Estimates for ideal, clean interfaces

Within estimated r2SCAN+rVV10, a PdSi(011) (Pnma)/Cr3C(010) (Pnma) junction is found to have an ideal work of separation (W_sep) of 4.5 J/m2.